Predictions of a model fitted to DFT for real and hypothetical materials.

formula & theory & remark & formation energy [eV/atom] \\
\hline
As$_{16}$S$_{70}$Sb$_{14}$ glass & ML-r²SCAN+D3 & a learned potential made the glass & -0.06 \\
SiLaO$_x$N$_y$ glass (Si:La = 66:34, O:N = 66:34) & ML-DFT-r2SCAN & a learned potential made the glass & -2.54 \\